# Properties predicted by machine learning for real and hypothetical materials

Pnma TiSi(210) on F-43m AlAs(110) | ML-r²SCAN+rVV10 (remark: this method failed a lab check) | work of separation: 1.21 J/m²